For the model, Al0.01Ga0.99HO2 gets an ML-estimated band gap of 5.00 eV.
For the model, BaKF3 gets an ML-estimated band gap of 9.64 eV.
For the model, W3AgI18Br gets an ML-estimated fusion temperature of 540 K.
For the model, Na7Au4.6Cu0.4S6 gets an ML-estimated band gap of 2.14 eV.
For the model, Lu3Co3Cl2 gets an ML-estimated volume per atom V₀ of 20.5 Å³.
For the model, SrMg(GeO3)2 gets an ML-estimated fusion temperature of 2300 K.
For the model, AlH4NI4 gets an ML-estimated volume per atom V₀ of 27.9 Å³.
For the model, Cd3Ag2S4 gets an ML-estimated band gap of 1.99 eV.
For the model, NdKGe3O8 gets an ML-estimated polycrystalline bulk modulus of 79 gigapascals.
For the model, Cu2GeSnO4 gets an ML-estimated highest phonon frequency of 790 wavenumbers.
For the model, GaLu2O2 (I4/mmm) gets an ML-estimated lattice constant c of 9.42 Å.
For the model, K1.73P0.27 gets an ML-estimated formation enthalpy of -0.12 eV/atom.